| Compound | Space group | System | Theory | Remark | Result |
|---|---|---|---|---|---|
| tetragonal Au6InGa2(310) slab | P422, No. 89 | - | ML-r2SCAN+rVV10 | - | work function 4.69 eV |
| amorphous Ga56Ti23Zr21 oxide | - | - | ML-r2SCAN+rVV10 | a learned potential made the glass | per-atom formation energy -2.72 eV per atom |
| Al(111)/1L HfS2 contact | - | - | ML-r2SCAN+rVV10 | - | unrelaxed work of separation W_sep 0.51 J/m² |
| orthorhombic HfP2S6 | Fdd2, No. 43 | S-site Si | ML-r2SCAN+rVV10 with HSE06 band edges | further charges may be stable | trap level Et − Ev (0/-1) 2.20 eV |
| junction between β-(In0.125Ga0.875)2O3 and β-(Al0.75In0.25)2O3 grown on β-Al0.75In0.25GaO3(001) | - | - | an ML model of a dielectric-dependent hybrid + spin-orbit coupling | this method failed a lab check | barrier height for electrons going from β-In0.25Ga1.75O3 to β-Al1.5In0.5O3 0.96 eV |
| tetragonal InGaP2(100) [zincblende (110)]/cubic MgTe2(100) heterojunction | - | - | ML-r2SCAN+rVV10 with HSE06 band edges | - | barrier height for holes going from InGaP2 to MgTe2 -0.03 eV |
| ZnS0.3125Se0.6875/MgS0.5Se0.5 on GaAs(001) | - | - | ML-HSE06 + spin-orbit coupling | this method failed a lab check | barrier height for holes going from ZnS0.3125Se0.6875 to MgS0.5Se0.5 0.94 eV |
| orthorhombic RbY(TeO3)2 | Pnma, No. 62 | - | ML-r²SCAN | - | B0 30.6 GPa |
| CuHg(SeO3)2 | P21/c | O migration by the vacancy mechanism, charge: -2, path: the easiest | ML-HSE06 on a learned potential's paths | - | E_mig 0.66 eV |
| glassy 62TiO2·38TeO2 | - | - | ML-r2SCAN with HSE06's shift | a learned potential made the glass; this method failed a lab check | estimated Tauc optical gap 3.65 eV |
| Sm6Be2Bi2TeO11 | P1 | (011) surface, from the bulk band edges | ML-r²SCAN | 4f levels left out | valence band maximum below the vacuum level 3.94 eV |
| C2/m As2Te3(100) on R-3m RbPrSe2(10-14) | - | - | ML-r2SCAN+rVV10 | this method failed a lab check | work of separation 0.29 J/m² |
| tetragonal ScNbWO6 | P4_2nm, No. 102 | - | ML-HSE06 | - | optical permittivity ε_opt 6.21 |
| Co5P4 | I4/m | - | ML-r²SCAN | - | orientation-averaged linear expansion coefficient α(300 K) 8.7 ppm/K |
| tetragonal Sc4In3Ga(100) slab | P4/mmm, No. 123 | - | ML-r²SCAN | - | work function 3.87 eV |
| CrB-type NiB(010)/rhombohedral ZnSnO3(11-20) | - | - | ML-r2SCAN+rVV10 with HSE06 band edges | this method failed a lab check | n-SBH 0.28 eV |
| glassy 88.3SiO2·11.7La2O3 | - | - | ML-r²SCAN | a learned potential made the glass | ΔE_form -3.09 eV per atom |
| rhombohedral Hf10Zr2Ge11(21-31) slab | R3, No. 146 | - | ML-r²SCAN | - | surface energy γ 1.62 J/m² |
| Tc3Ca on amorphous ZrO2 | - | - | ML-r²SCAN | a learned potential made the glass | unrelaxed work of separation 2.95 J/m² |
| amorphous As19Zn25Se56 | - | - | ML-r2SCAN with HSE06's shift | a learned potential made the glass; this method failed a lab check | estimated Tauc optical gap 1.75 eV |
| glassy Ge37Te44Se19 | - | - | ML-r²SCAN | a learned potential made the glass | static relative permittivity 20.8 |
| film of orthorhombic CaSO4(100) on cubic InSb(111)A | - | - | ML-r2SCAN+rVV10 | this method failed a lab check | work of separation 0.36 J/m² |
| orthorhombic Ba2SrAl2Ge2 | Immm, No. 71 | - | ML-r²SCAN | - | ΔHf -0.59 eV per atom |
| orthorhombic disilicon dinitride oxide | Cmc2_1, No. 36 | interstitial H atom | an ML model of the study of a defect (r2SCAN, against HSE06's band edges) | further charges may be stable | defect formation energy E_f (EF at midgap, most favorable chemical potentials) 2.11 eV |